Surrogate-model predictions for materials that may not exist:

formula; symmetry; system; functional; result
Ba-La-In-Sn compound Ba16LaIn7Sn6; No. 2; -; ML-DFT (r2SCAN); ρλ along the most favorable axis 91 ×10⁻¹⁶ Ω m²
Y8Te9AsP; P3; -; ML-r²SCAN, of the electrons alone, at long wavelengths; refractive index anisotropy (Δn) 0.053
Sc-Nb-Pt-Sn compound ScNbPt2Sn2; No. 31; -; ML-DFT (r2SCAN); average longitudinal optical (LO) phonon energy 25.7 meV
Mg-Hf-Cu compound Mg14HfCu; No. 38; -; ML-DFT (r2SCAN); spin-orbit-corrected formation energy per atom 0.06 eV per atom
Ti3Ni3P2Ru3S20; No. 63; -; ML-r²SCAN+rVV10; stiffness matrix element C13 30 GPa
Ba-Ni-Nb compound BaNi2Nb2; No. 63; -; ML-DFT (r2SCAN); lattice vibrational free energy at 50 K 27.1 meV atom⁻¹
AgCuIn2S4; I-4; (100) surface, from the bulk band edges; ML-r²SCAN+rVV10; conduction band minimum below the vacuum level 5.13 eV
In6Ni5Te3Se8; No. 12; -; ML-r²SCAN+rVV10; cohesive energy per atom with spin-orbit coupling (SOC) 3.48 eV per atom